Properties predicted by machine learning for real and hypothetical materials (not calculations):

When the (131) face of In<sub>5</sub>Pa in Cmmm is calculated with ML-r2SCAN meta-GGA, the work function Φ is 3.9 eV.